Estimates, from a fitted model

Columns: ML-estimated static dielectric constant ε_s; ML-estimated linear thermal expansion coefficient [ppm/K]; ML-estimated energy gap [eV]; ML-estimated melting temperature [K]
RbZnBP2S8 | 7.7, 18.9, 3.36, 880
AgTa0.75Nb0.25O3 | 328, 8.0, 2.96, 1619
KLaNb2S7 | 27.9, 17.7, 1.38, 1325
molybdenum trisulphide | 9.2, 14.1, 1.55, 1001
Mn5P2O10 | 10.5, 9.4, 5.16, 1609
BaZrSi3S9 | 10.7, 9.2, 3.06, 1389
boron monoxide | 3.82, 9.8, 5.20, 1035
NaYP2Se7 | 10.7, 16.8, 1.99, 936
Sr5P2Nb2O15 | 13.0, 10.7, 4.19, 1855
tetragonal GeSn0.6Ti0.4O3 (#99) | 61, 8.6, 2.46, 1097
Eu4Se6O23 | 8.4, 13.4, 3.12, 983
Sr2Mo3P7NO31 | 8.7, 12.0, 2.73, 987
cubic Ba2YbNb0.96Ta0.04Ce0.018O6.036 (#225) | 34.9, 8.5, 3.86, 2537
NdNiB3O7 | 11.0, 8.7, 4.20, 1712
InAs0.91P0.09 | 15.2, 5.1, 0.45, 1135
Ti0.25Cr0.02Ru0.23Hf0.25Sn0.25O2 | 30.5, 5.1, 1.66, 1744
In2NiO4 | 10.9, 9.0, 2.60, 2030
S3ScY | 20.6, 11.7, 2.16, 1700
C2Nd2O7 | 11.1, 17.1, 5.92, 1499
ZnSi2As2O2 | 10.7, 8.2, 2.07, 1307
K1.16Ag0.84MoO4 | 7.6, 24.4, 3.48, 1004
Ca3GeO5 | 10.2, 9.7, 4.87, 2111
La3Te3N | 18.7, 11.8, 1.42, 1782
orthorhombic SmTiSbO6 (#62) | 22.4, 6.4, 3.29, 1932